compound	symmetry	system	functional	formation energy [eV]
tetragonal Ag2 Fe1 Pd9	P42, No. 77	neutral Pd vacancy (VPd), Pd-rich chemical potentials	ML-r2SCAN meta-GGA	1.08